Approximate values from a learned model for real and hypothetical materials (not simulated directly).

crystal, symmetry, theory, result
trigonal SnGe2Te3, "P3m1, No. 156", ML-hybrid DFT (HSE06), estimated bandgap energy 0.65 eV
Ba2AuIn3Al4, P-4m2, ML-DFT (r2SCAN), plasma energy 3.79 eV